Approximate values: calculated results with some random noise added.

Note on V_Ni-mediated Cr_Ni diffusion in NiSi (nickel monosilicide) (No. 62, orthorhombic): migration energy barrier along the [0 1 0] direction with approximate r²SCAN is about 1.80 eV.
Note on the Si vacancy next to Ti substituting for Si in 4H-silicon carbide (remark: Ti_Si–v_Si(+1) can rearrange into a lower defect; Ti_Si–v_Si(0) can rearrange into a lower defect; Ti_Si–v_Si can rearrange into a lower defect): (+1/0) donor level above the valence band with approximate r²SCAN is about 0.09 eV.
Approximate HSE predicts the segregation energy E_seg from the In0.25Ga0.75As interior for interfacial As-site C in the In0.25Ga0.75As/GaAs(001) heterostructure (sheet concentration of 1.56×10¹⁴ atoms/cm²) to be about 0.1 eV.
In approximate r2SCAN with HSE06 band edges, the hole injection barrier associated with the VNi2–H-terminated diamond(111) interface (remark: this method failed its lab check) is 0.63 eV.
System: Be substituting for B next to Be substituting for B in BN (boron nitride) (No. 216); functional: approximate HSE; association energy ((Be_B-Be_B)′ formed from Be_B′ + Be_B′ + h⁺, > 0 is attractive): 0.57 eV.
With the approximate r²SCAN functional, the segregation energy E_seg from the Si0.75Ge0.25 interior for an interfacial Sb_Ge or Sb_Si defect in the Si0.75Ge0.25/Si(110) heterostructure (sheet concentration of 1.19×10¹⁴ atoms/cm²) (remark: the alloy is an ordered stand-in) works out to -0.07 eV.
